Predictions of a model fitted to DFT for known or invented materials (not first-principles results)

ML-HSE06, on the structure from r2SCAN run on FeO2F (I-42m) finished: HSE06 electronic dielectric constant = 4.5